ML-r2SCAN with HSE06 band edges predicts that V2Ga5 on ZnS(001) (remark: this method failed a lab check) has an electron barrier of 1.2 eV.

ML-r2SCAN with HSE06 band edges gives HfGa2/6H-SiC(000-1) (remark: this method failed a lab check) an electron barrier of 1.3 eV.

ML-r2SCAN with HSE06 band edges predicts that MoNi4/CdTe(001) (remark: this method failed a lab check) has an electron barrier of 0.5 eV.

ML-r2SCAN with HSE06 band edges predicts that PdGa5/Ge(100) (remark: this method failed a lab check) has an electron barrier of 0.7 eV.